ML estimates (not simulated directly)

compound  theory  remark  result
a-(La2O3)0.307(SiO2)0.34(HfO2)0.248(WO3)0.105  ML-r2SCAN+rVV10  a learned potential made the glass  Young's modulus 80 GPa
a-(Ga2O3)0.78(Ta2O5)0.22  ML-HSE06  a learned potential made the glass  predicted band gap Eg including band-tail states 4.53 eV